| compound | space group | case | functional | result |
|---|---|---|---|---|
| Sr4Pd3Au | R-3m | - | ML-r2SCAN meta-GGA | ΔH_f -0.61 eV/atom |
| orthorhombic ScPtGe | Pnma | (201) face | ML-r²SCAN+rVV10 | E_vac − E_F 3.93 eV |
| orthorhombic ScGaSiO₅ | Pnma | (100) face, from the bulk band edges | ML-HSE06 hybrid DFT | ionization energy 8.66 eV |
| rhombohedral elemental bismuth (Bi) | R3̄m | dilute limit of La doping | ML-r²SCAN+rVV10 | impurity solution energy relative to its pure element -1.31 eV |